amorphous SiO2/HfO2 with an oxide layer of 50% La and 50% Nb
functional: ML-r2SCAN
remark: a learned potential made the glass; this method failed a lab check; the HfO2 is largely crystalline
threshold voltage shift: -0.374 V

YbRuNiAs2 (I-4m2)
functional: ML-PBEsol
bulk resistivity at room temperature: 36.4 μΩ-cm

BaCF2O3Zn (P6_3/m), Li(Zn) defect, in the growth regime where the defect forms most readily
functional: ML-r2SCAN with HSE06 band edges
remark: further charges may be stable
defect formation enthalpy with the Fermi energy at midgap: -0.62 eV

Ag2GeMgS4 (I-42m), Mg(i) diffusion, ion charge: 2, path: the easiest
functional: ML-r2SCAN+rVV10 on a learned potential's paths
migration energy barrier: 0.68 eV

B4F2Lu4O11 (C2/c)
functional: ML-r2SCAN
effective mass of holes: 7.6 mₑ

Sc3In on Ge(001)
functional: ML-r2SCAN
interfacial energy γ: -1.50 J m-2

MgNiO3 (R-3)
functional: ML-r2SCAN
m_e*: 4.5 mₑ

AgAlPtSc4Zn4 (Immm)
functional: ML-r2SCAN
ħω_p: 3.24 eV

La2Co2Sn2C (C2/m)
functional: ML-r2SCAN
predicted VBM–CBM gap: 0.00 eV

a-(Ta2O5)0.379(SiO2)0.29(TiO2)0.193(HfO2)0.138
functional: ML-r2SCAN+rVV10
remark: a learned potential made the glass
formation energy E_f: -3.10 eV/atom

CoRbS3Zr (P2_1/m), (10-1) surface plane, from the bulk band edges
functional: ML-HSE06
ionization energy: 3.95 eV

Ru4Si3(010) deposited on PtAs2(100)
functional: ML-r2SCAN+rVV10 with HSE06 band edges
remark: this method failed a lab check
n-type Schottky barrier height: 0.23 eV

CsNiO12U2V2 (P2_1/c)
functional: ML-DD-r2SCANH with spin-orbit coupling
predicted VBM–CBM gap: 3.71 eV

Y4RhGe3 (Pcca)
functional: ML-r2SCAN
ħω_p: 2.09 eV

CdGaAlSnP4 (I-4)
functional: ML-HSE06
ε_∞: 9.0

KO8ScSi2Sr2 (P-3m1)
functional: ML-r2SCAN
bulk modulus B_0: 110 GPa